These calculated values have been blurred a little, so none is exact.

For the energy with respect to the main interfacial site when replacing Si in the silicon interior of substitutional Sn on Ge or Si sites at the Si0.5Ge0.5/Si(111) interface (2D concentration of 1.95×10¹⁴ atoms per cm²) (remark: the alloy is an ordered stand-in), approximate r²SCAN yields 0.10 eV.
This section concerns the boron dopant replacing silicon at film site 2, next to 4 Ti and 2 Si atoms, in sample 14 of an amorphous Ti0.50Si0.50 contact to silicon, whose segregation energy E_seg from the bulk in approximate r2SCAN (VASP, relaxed) is about -0.93 eV.
Checked the approximate r²SCAN migration energy for two-dimensional diffusion in the (0 0 1) plane for migration of the Al interstitial in lithium metatantalate (LiTaO3) (R3c, rhombohedral, rhombohedral, 3+ charge state) and got about 2.4 eV.
System: substitutional P on Si site 2 (1 Ti and 4 Si neighbours) in plane 1 of the a-Ti0.50Si0.50/Si contact (wide sample 9); functional: approximate HSE06+SOC; electron SBH shift: about -0.04 eV.
[approximate r2SCAN+rVV10 with HSE06 band edges] The valence band discontinuity ΔE_v (positive if higher in Bi2Te2S) for a Ca(OH)2/Bi2Te2S van der Waals heterostructure (remark: this method failed a lab check: barrier for holes) is about 0.8 eV.
Evaluating the conduction band discontinuity ΔE_c (positive if higher in InOBr) for an InOBr/W0.5Mo0.5S2 van der Waals heterostructure with approximate r2SCAN+rVV10 with HSE06 band edges gives -0.24 eV.
Evaluating the shift in band alignment of In0.25Ga0.75As with respect to GaAs for interstitial H at the In0.25Ga0.75As/GaAs(001) interface (2D concentration of 1.56×10¹⁴ atoms per cm²) with approximate HSE gives about -0.03 eV.
The short answer is that the approximate r2SCAN+rVV10 with HSE06 band edges p-type barrier height for InP(110) with a MoC(10-10) overlayer (remark: this method failed a lab check: a barrier's change between two metals on one substrate) is 1.62 eV.
For Au migration by the vacancy mechanism in Ta (Im-3m, bcc, on Ta's site, paired with a vacancy of Ta), the vacancy–solute binding energy (positive values indicate attraction) at the approximate r²SCAN level of theory is about 0.33 eV.
With exchange and correlation described by approximate r²SCAN, the partition energy E_part (in AlAs − in GaAs) for interstitial Cu at the AlAs/GaAs(001) interface (2D concentration of 1.56×10¹⁴ atoms per cm²) is about -0.2 eV.
Here the conduction band discontinuity ΔE_c (positive if higher in GeO2) for a tetragonal GeO2(101)/Be2C(111) heterostructure is given by approximate r2SCAN+rVV10 with HSE06 band edges as -1.09 eV.
When O as an interstitial at the interface of Si0.5Ge0.5 on Si(001) (1.69×10¹⁴ per cm²) (remark: the alloy is an ordered stand-in) is treated with approximate HSE, the interfacial segregation energy (Si bulk reference) is about -0.06 eV.
The approximate r²SCAN functional places the vacancy–solute binding energy (positive values indicate attraction) for the Ag–vacancy pair moving on the Ti sublattice in titanium (Ti) (P6_3/mmc, hexagonal, hcp) at 0.2 eV.
The ideal work of separation that approximate r2SCAN+rVV10 assigns to a film of TaN(10-10) (P-6m2) on CrSBr(001) (remark: this method failed a lab check: work of separation) is about 0.8 J/m^2.
The approximate r²SCAN result for the migration barrier height along [0 0 1] of the Y–vacancy pair moving on the Zr sublattice in zirconium(IV) oxide (ZrO2) (P2_1/c, monoclinic, monoclinic, 5- charge state) (remark: The guest and the vacancy have formal charges of one sign, so they may repel, and be kept together only by the definition) is 2.4 eV.
Based on approximate r2SCAN+rVV10 with HSE06 band edges, the n-type barrier height for monoclinic Ga2O3(100) with a Sn(100) overlayer (remark: this method failed a lab check: a barrier's change between two metals on one substrate) is estimated at about -0.02 eV.
For the (V_N–O_N) defect complex in wurtzite gallium mononitride, the metastable (+4/+3) transition level above the valence band expected from approximate HSE is 0.1 eV.
In this work, the binding energy of the complex (isolated defects minus complex) for (V_O–V_Si) (q = -3) from V_O (q = +1) + V_Si (q = -4) for the (V_Si–V_O) defect complex in zircon (ZrSiO4) (remark: v_O–v_Si can rearrange into a lower defect; v_Si can rearrange into a lower defect) at the approximate HSE level is 3.9 eV.
